Throughout this document, values are a machine-learned model's estimates of what the named functional would produce, not calculations or measurements. Some random noise has been added.

The short answer is that the estimated r2SCAN relaxed work of separation (cost per unit area of detaching the film, with the impurity on the more favourable face) for Au(111) in contact with Ti-ended 211 MAX-type Ti2SC(0001) across an interface containing 8.1 atoms/nm² of S (remark: not checked against measurements) is 0.26 J/m2.
Using estimated r2SCAN+rVV10, we find that the relaxed work of separation (cost per unit area of detaching the film, with the impurity on the more favourable face) for a film of Pb(001) on LiNbO3(11-20) (lithium niobate structure) with Mg at 12.2 atoms per nm² at the interface (remark: this method failed a lab check: a work of adhesion's change between two substrates) is 1.3 J/m2.
Next is tetragonal zirconia-type ZrO2(101) covered first with 0.67 ML of Zr and then with Cu(111) (remark: not checked against measurements), where estimated r2SCAN puts the relaxed work of adhesion at 2.6 J/m².
The estimated r2SCAN+rVV10 prediction for the relaxed work of adhesion of the Pt(111)/MgO(110) (rock salt structure) boundary decorated with a sheet density of 5.7e14 B atoms per cm² (remark: this method failed a lab check: a work of adhesion's change between two substrates) is 3.4 J/m2.
The relaxed adhesion energy (work per area to split the interface, minimized over which surface keeps the impurity) obtained with estimated r2SCAN for a layer of In(101) on a substrate of Ti5Si3(10-10) (Mn5Si3 structure) with 4.4 atoms/nm² of F sandwiched between them (remark: not checked against measurements) is 0.91 J/m2.
